Rough figures, taken from calculations and perturbed at random

4H-silicon carbide, complex of interstitial C and the F interstitial | approximate HSE06 hybrid DFT (remark: the host may rearrange around C_i–F_i(0)) | ε(0/-) − Ev 2.24 eV
HfO2 (Pca21), vacancy of Hf next to interstitial H | approximate HSE06 hybrid DFT (remark: v_Hf–H_i(-5) may not be converged) | Ec − ε(3-/5-) 1.38 eV